A fitted model's guesses.

| Formula | Theory | Remark | Electron Schottky barrier [eV] |
|---|---|---|---|
| Ta2B on Si(111), with segregated Sr | ML-r2SCAN with HSE06 band edges | this method failed a lab check | 0.33 |
| ScPt3/β-Ga2O3(-201) stack | ML-r2SCAN with HSE06 band edges | this method failed a lab check | 0.06 |
| NbCr2/AlN(000-1) stack | ML-r2SCAN with HSE06 band edges | this method failed a lab check | 1.94 |
| InP3/InAlAs2(001) stack | ML-r2SCAN with HSE06 band edges | this method failed a lab check | 0.57 |
| Zr2Cu/CdSe(000-1) stack | ML-r2SCAN with HSE06 band edges | this method failed a lab check | -0.06 |
| BaGe/6H-SiC(0001) stack | ML-r2SCAN with HSE06 band edges | this method failed a lab check | 0.62 |
| ZrPd3/GaP(001) stack | ML-r2SCAN with HSE06 band edges | this method failed a lab check | 1.15 |
| Re2P/Ge(001) stack | ML-r2SCAN with HSE06 band edges | this method failed a lab check | 0.59 |